Estimated by a model fitted to DFT

We ran surrogate r2SCAN+rVV10 on bcc V(111)/cubic C(111) (remark: this method failed a lab check: work of separation) and found that its work of separation is 6.3 J m⁻².